Estimates, from a fitted model

# ML-estimated fundamental band gap [eV]
ClPS is 3.1
K<sub>2</sub>P is 0.9
YN<sub>3</sub>O<sub>9</sub> is 4.8
Sn<sub>0.69</sub>Ge<sub>0.31</sub>Se is 0.9
CsB<sub>0.8</sub>Ga<sub>0.2</sub>S<sub>2</sub> is 3.5
B<sub>3.85</sub>Fe<sub>0.15</sub>PbO<sub>7</sub> is 3.4
Lu<sub>0.97</sub>Nd<sub>0.03</sub>In<sub>3</sub>S<sub>6</sub> is 1.3
K<sub>3</sub>RbP<sub>2</sub>O<sub>6</sub>F<sub>2</sub> is 7.0